FeScTaO₅ (space group P2₁); ML-r²SCAN+U; shear modulus 64 GPa